KCu$_{3}$NiS$_{4}$ (P-43m, no. 215) was studied in ML-HSE06, where its estimated VBM–CBM gap equals 0.00 eV.
Cu4BC3N2 (P2) was studied in ML-HSE06, where its estimated VBM–CBM gap equals 0.00 eV.